Neural-network predictions for known or invented materials

Calculations on CsNbV2O8 in P2_1/m, No. 11 with ML-HSEsol yield a predicted band gap of 4.11 eV.
Calculations on Cu3La5O9 in P2_12_12_1, No. 19 with ML-HSE06 yield a predicted band gap of 3.59 eV.
Calculations on CdSb2Br2 in R-3m with ML-HSE06 yield a predicted band gap of 1.32 eV.
With ML-HSE06, we obtain for ordered Ba0.5Sr0.5MgPbSe3 in Immm, No. 71 a predicted band gap of 1.95 eV.
With ML-HSE06, we obtain for SrPb2SnTe4 in R-3m a predicted band gap of 1.29 eV.
Calculations on MnZn2Ga2Ge2 in P4mm, No. 99 with ML-HSE06 yield a predicted band gap of 0.00 eV.
With ML-G0W0 with spin-orbit coupling, we obtain for TlGa2C6O6 in P63/mmc a predicted band gap of 3.26 eV.
With ML-HSE06, we obtain for AgGdHg30Se8S24 in Cm, No. 8 a predicted band gap of 0.34 eV.
Calculations on Zn7Be8RhS16 in P21/m with ML-HSE06 yield a predicted band gap of 1.70 eV.
Calculations on Ca3Pr4Hf4CdO18 in Pc, No. 7 with ML-HSE06 (remark: 4f levels left out) yield a predicted band gap of 5.65 eV.
With ML-HSE06, we obtain for Rb2TlAs in P21/m a predicted band gap of 0.80 eV.
Calculations on Ca2CoTeO6 in P4/mmm, No. 123 with ML-HSE06 yield a predicted band gap of 2.11 eV.
With ML-PBE0, we obtain for LuNbO4 in C2/m, No. 12 a predicted band gap of 5.88 eV.
Calculations on AgSn2GaSe4 in P3m1, No. 156 with ML-HSEsol yield a predicted band gap of 0.40 eV.
Calculations on AgPt2La6Ga3O15 in Cm with an ML model of an optimally tuned hybrid with spin-orbit coupling yield a predicted band gap of 2.94 eV.
Calculations on Au2Cr3SbS8 in P2_1, No. 4 with ML-HSE06 yield a predicted band gap of 0.78 eV.
Calculations on C6H4BaNO5Al in P2_1/c, No. 14 with ML-HSE06 yield a predicted band gap of 4.99 eV.
Calculations on CsLaSe2 in R-3m with ML-GW (G0W0 from r²SCAN) yield a predicted band gap of 3.65 eV.
Calculations on Zr2ScN in P6_3/mmc, No. 194 with ML-HSE06 yield a predicted band gap of 0.00 eV.
Calculations on MgSb4(NH3)6S7 in P-1, No. 2 with ML-HSE06 yield a predicted band gap of 2.66 eV.
Calculations on SrGaBi2 in P4/mmm with ML-HSE06 yield a predicted band gap of 0.00 eV.
Calculations on BaCaCuZn3 in Cmcm, No. 63 with ML-HSE06 yield a predicted band gap of 0.00 eV.
With ML-HSE06, we obtain for CuZnTa2O7 in Pca2_1, No. 29 a predicted band gap of 3.55 eV.
Calculations on Li3YGa2O6 in P-31m, No. 162 with ML-HSE06 yield a predicted band gap of 5.37 eV.
With ML-HSE06, we obtain for LiBaScS3 in Pnma, No. 62 a predicted band gap of 2.55 eV.
Calculations on Fr2CoZn3F12 in P2/m, No. 10 with ML-HSE06 yield a predicted band gap of 2.22 eV.
With ML-HSE06, we obtain for AgCoF4 in P-1, No. 2 a predicted band gap of 2.01 eV.
Calculations on CaAu(SO3)2 in P2_12_12_1, No. 19 with ML-HSE06 yield a predicted band gap of 3.10 eV.
Calculations on AlNb2O6 in Cm, No. 8 with ML-HSE06 yield a predicted band gap of 1.09 eV.
Calculations on S13H14Br4O5 in P-1, No. 2 with ML-HSE06 yield a predicted band gap of 3.41 eV.
With ML-HSE06, we obtain for Cu2WTe4 in P-42m a predicted band gap of 1.00 eV.
Calculations on Ca2ScTaO6 in P2_1/c, No. 14 with ML-evGW0 yield a predicted band gap of 6.44 eV.